Neural-network predictions for known or invented materials.

We ran ML-r2SCAN with HSE06 band edges on Mg_Na in sodium orthotantalate (Na3TaO4) [P-3] (in the growth that favours it most) (remark: further charges may be stable) and found that its formation energy with Fermi level in mid gap is -0.6 eV. When the titanium–lanthanum anti-site defect pair in lanthanum dititanate (La2Ti2O7) [Fd-3m] (charge: 0) is calculated with ML-r2SCAN meta-GGA, the energy to exchange two nearby atoms is 2.6 eV.